# Machine-learning estimates for known or invented materials (not simulated directly)

monoclinic lanthanum orthoniobate [P2/c, monoclinic] (temperature: 300) was studied in ML-r²SCAN, where its isotropic average of the lattice thermal conductivity tensor at room temperature without isotopic disorder (phonon Boltzmann equation, r2SCAN meta-GGA) equals 5.5 W/m·K.

orthorhombic Gd3GaO6 [Cmc2_1, orthorhombic] (at 300 K) was studied in ML-r²SCAN, where its lattice thermal conductivity without isotope scattering equals 5.2 W/m·K.

Within ML-r²SCAN, monoclinic C8H24Br2N4 [P2_1/c, monoclinic] (at 300 K) is found to have a lattice thermal conductivity without isotope scattering of 1.25 W/m·K.

Within ML-r²SCAN, triclinic ordered FrK0.5Rb0.5SnO3 [P-1, triclinic] (at 300 K) is found to have a lattice thermal conductivity without isotope scattering of 0.69 W/m·K.

Within ML-r²SCAN, monoclinic MgZn14Mo8O39 [C2/c, monoclinic] (at 300 K) is found to have a lattice thermal conductivity without isotope scattering of 1.53 W/m·K.

orthorhombic DyCrS3 [Pnma, orthorhombic] (at 300 K) was studied in ML-r²SCAN, where its lattice thermal conductivity without isotope scattering equals 3.8 W/m·K.

monoclinic Na2CuV2O7 [C2/c, monoclinic] (at 300 K) was studied in ML-r²SCAN, where its lattice thermal conductivity without isotope scattering equals 1.64 W/m·K.

Within ML-r²SCAN, monoclinic ordered MgZr0.875Ti0.125O3 [C2/c, monoclinic] is found to have an isotropic average of the lattice thermal conductivity tensor at room temperature without isotopic disorder (phonon Boltzmann equation, r2SCAN meta-GGA) of 5.7 W/m·K.

Within ML-r²SCAN, monoclinic Mg2Se3O8 [C2/c, monoclinic] is found to have an isotropic average of the lattice thermal conductivity tensor at room temperature without isotopic disorder (phonon Boltzmann equation, r2SCAN meta-GGA) of 2.61 W/m·K.

monoclinic Tl4Zn6Ga2S11 [C2/c, monoclinic] (at 300 K) was studied in ML-r2SCAN+rVV10, where its lattice thermal conductivity without isotope scattering equals 0.55 W/m·K.

tetragonal SrCdSe2 [P-4m2, tetragonal] (at 300 K) was studied in ML-r2SCAN+rVV10, where its lattice thermal conductivity without isotope scattering equals 1.73 W/m·K.

orthorhombic Ag8GeS6 [Pmn2_1, orthorhombic] (temperature: 300) was studied in ML-r²SCAN, where its isotropic average of the lattice thermal conductivity tensor at room temperature without isotopic disorder (phonon Boltzmann equation, r2SCAN meta-GGA) equals 0.276 W/m·K.